{"formula": "Ba4ScCu", "sg": "P4/mmm", "xc": "ML-r²SCAN", "hydrostatic bulk modulus [GPa]": 13}
{"formula": "Sc3MnNiGe3Ru", "sg": "F-43m", "xc": "ML-r²SCAN", "hydrostatic bulk modulus [GPa]": 114}
{"formula": "CaNi4In2Al", "sg": "R-3m", "xc": "ML-r²SCAN", "hydrostatic bulk modulus [GPa]": 74}
{"formula": "Ag2AlAsS4", "sg": "P1", "xc": "ML-r²SCAN", "hydrostatic bulk modulus [GPa]": 35}
{"formula": "CsCeCu2S6", "sg": "P2_1/c", "xc": "ML-r2SCAN+rVV10", "hydrostatic bulk modulus [GPa]": 34}
{"formula": "Nb3MnN", "sg": "Cmcm", "xc": "ML-r²SCAN", "hydrostatic bulk modulus [GPa]": 198}
{"formula": "LuICl", "sg": "R-3m", "xc": "ML-r2SCAN+rVV10", "hydrostatic bulk modulus [GPa]": 20}
{"formula": "YTa2V2FeAgN3", "sg": "P4/mmm", "xc": "ML-r²SCAN", "hydrostatic bulk modulus [GPa]": 192}
{"formula": "C3H3In7O3", "sg": "P4", "xc": "ML-r2SCAN+rVV10", "hydrostatic bulk modulus [GPa]": 59}
{"formula": "Al18Ga6Se3SN4", "sg": "P4/mmm", "xc": "ML-r²SCAN", "hydrostatic bulk modulus [GPa]": 85}
{"formula": "TiZrMn4", "sg": "P63mc", "xc": "ML-r²SCAN", "hydrostatic bulk modulus [GPa]": 79}
{"formula": "Gd4Zn9Ru3", "sg": "P-4m2", "xc": "ML-r²SCAN", "hydrostatic bulk modulus [GPa]": 94}
{"formula": "V2BrP", "sg": "Imm2", "xc": "ML-r²SCAN", "hydrostatic bulk modulus [GPa]": 44}
{"formula": "MgPt7B3", "sg": "I41/amd", "xc": "ML-r²SCAN", "hydrostatic bulk modulus [GPa]": 225}
{"formula": "La2Pd3InGe4", "sg": "P-4m2", "xc": "ML-r²SCAN", "hydrostatic bulk modulus [GPa]": 104}
{"formula": "La2AsGe2", "sg": "Immm", "xc": "ML-r²SCAN", "hydrostatic bulk modulus [GPa]": 69}
{"formula": "In5SbSe4", "sg": "C2/m", "xc": "ML-r2SCAN+rVV10", "hydrostatic bulk modulus [GPa]": 53}
{"formula": "Ni2InSb3", "sg": "C2221", "xc": "ML-r2SCAN+rVV10", "hydrostatic bulk modulus [GPa]": 91}
{"formula": "Hf4SnSi", "sg": "P4/mcc", "xc": "ML-r²SCAN", "hydrostatic bulk modulus [GPa]": 133}
{"formula": "V2Ni3B7", "sg": "Pmc21", "xc": "ML-r²SCAN", "hydrostatic bulk modulus [GPa]": 270}
{"formula": "Cu12GeSi3", "sg": "P4/mmm", "xc": "ML-r²SCAN", "hydrostatic bulk modulus [GPa]": 158}
{"formula": "La5Ti5O14", "sg": "P1", "xc": "ML-r2SCAN+U", "hydrostatic bulk modulus [GPa]": 148}
{"formula": "MgCd5O6", "sg": "C2/m", "xc": "ML-r²SCAN", "hydrostatic bulk modulus [GPa]": 150}
{"formula": "Sc2Pt4AlSi3", "sg": "P-4m2", "xc": "ML-r²SCAN", "hydrostatic bulk modulus [GPa]": 172}
{"formula": "K6Na3Er5Br12Cl12", "sg": "P2_12_12", "xc": "ML-r2SCAN+rVV10", "hydrostatic bulk modulus [GPa]": 19}
{"formula": "TbRe4Ge2", "sg": "Cmmm", "xc": "ML-r²SCAN", "hydrostatic bulk modulus [GPa]": 194}
{"formula": "Hf4ZnGaN2", "sg": "P-6m2", "xc": "ML-r²SCAN", "hydrostatic bulk modulus [GPa]": 161}
{"formula": "Cs3NiF5", "sg": "C2/m", "xc": "ML-r2SCAN+U+rVV10", "hydrostatic bulk modulus [GPa]": 29}
{"formula": "V10Co12Ni5Pd3", "sg": "P4/mmm", "xc": "ML-r²SCAN", "hydrostatic bulk modulus [GPa]": 204}
{"formula": "Ba3Sr2Fe6Ge", "sg": "P63/mmc", "xc": "ML-r²SCAN", "hydrostatic bulk modulus [GPa]": 33}
{"formula": "Sr2Pd4CuGe3", "sg": "P-4m2", "xc": "ML-r²SCAN", "hydrostatic bulk modulus [GPa]": 95}
{"formula": "Ni6SrAl5", "sg": "Cmmm", "xc": "ML-r²SCAN", "hydrostatic bulk modulus [GPa]": 112}